Estimates, from a fitted model

# ML-estimated heat conductivity [W/(m K)]; ML-estimated Debye θ [kelvins]; ML-estimated heat of formation [eV per atom]; ML-estimated linear thermal expansion coefficient [10⁻⁶ K⁻¹]; ML-estimated mean atomic volume [Å³]
BiFeOSe: 1.64 204 -0.79 15.3 18.6
PbMg0.2Nb0.4Ti0.36Ge0.04O3: 1.25 318 -2.36 7.2 13.1
Ge0.03Si0.97O2.03H0.06: 4.16 577 -3.04 10.8 12.8
BiCuSe2: 0.76 183 -0.31 13.7 24
CuIn0.9312Ga0.0288Te2: 4.02 195 -0.33 9.1 29
B3ErKO8Y: 2.85 470 -3.18 8.8 12.0
PrGa0.799Al0.141: 3.09 243 -0.65 13.7 26
Sr3Ta0.78Nb0.22O5Cl2: 1.27 311 -3.13 16.0 17.9
Ag9S3Se2Tl: 0.201 147 -0.15 20.2 21
MoTe0.52Se1.48: 15.6 242 -0.65 9.2 21
MnP0.45As2.55: 2.62 348 -0.23 15.2 17.9
GaLiS: 3.74 350 -0.99 20.1 18.2
ClLuS: 3.94 208 -2.43 13.6 26
CsGaGeO4: 2.59 290 -2.17 12.1 17.7
BiO3Pr: 1.27 277 -2.48 12.1 16.0
Cu3NbS3.54Se0.46: 2.87 288 -0.70 11.4 20